Estimates, from a fitted model

For each compound: ML-estimated elastic stiffness constant C33 [GPa]; ML-estimated mean atomic volume [Å³ per atom]; ML-estimated melting point [K]
YbP0.3V0.7O4 is 266 12.35 1992
Ga₃La₃SrH₂O₁₁ is 202 12.37 1524
Re₀.₈₅Ca₀.₁₅ is 406 16.47 2624
Mg₀.₀₆₃Zr₀.₀₆₃Al₀.₈₆₅₃La₀.₀₀₈₇N is 327 10.86 2265
Se0.96S0.04 is 72 27.7 464
K₃P₅O₉ is 43.7 17.07 723
Ag2GeO7SiSr2 is 140 14.64 1390
Mo₅GeB₂ is 397 12.71 2367
Nb₂N₅ is 420 10.47 1646
Ag₃H₂₄RuCl₆Te₁₂ is 26.7 18.47 498
MgP2 (P41212) is 83 22.5 1233
YLiCl₄ is 51 23.9 843
Al₇Sr₉N₁₃ is 164 15.32 1856
PPd₂ is 181 14.28 1234
SiBi is 61 27.8 792
Al₀.₈₂₆I₀.₁₃₆Br₀.₀₃₄Zn₀.₀₀₄N is 223 13.17 2023